Calculated results with some random noise added

| compound | space group | case | theory | result |
|---|---|---|---|---|
| zinc-blende GaSb | F-43m | 1NN complex of Zn on the Ga sublattice with the V_Ga defect | approximate HSE06 | complex binding energy, Zn_Ga(-1) + v_Ga(-2) → Zn_Ga–v_Ga(-3) -0.5 eV |
| w-AlN | - | Ca on Al's site next to Mg on Al's site | approximate HSE06 | binding energy for Ca_Al(+1) + Mg_Al(0) → Ca_Al–Mg_Al(+1) 0.33 eV |
| germanium | - | Sb_Ge substitutional defect and Sn occupying one Ge site side by side | approximate HSE06 | binding energy at E_F = the valence band's top -0.04 eV |
| Al2O3 | C2/m | In migration by the vacancy mechanism, θ-phase, on Al's site, paired with a vacancy of Al, charge -3 | approximate r2SCAN | activation energy for migration (along [0 1 0]) 2.45 eV |